compound, symmetry, functional, remark, result
orthorhombic NdFe2GeBrO6, "P2_12_12_1, orthorhombic", ML-DFT (r2SCAN), -, hole–LO-phonon Fröhlich coupling αh 5
rhombohedral CuGe(BO3)2, "R-3, rhombohedral", ML-r²SCAN+U, -, highest LO phonon frequency at Γ 1418 cm⁻¹
BaYPuO6, P-31c, ML-r²SCAN+U, -, C11 155 GPa
"amorphous Ga2O3–TiO2–GeO2–SiO2 (17 mol% Ga2O3, 33.9 mol% TiO2, 25.7 mol% GeO2, 23.4 mol% SiO2)", -, ML-r²SCAN+rVV10, a learned potential made the glass, average bond length 1.81 Å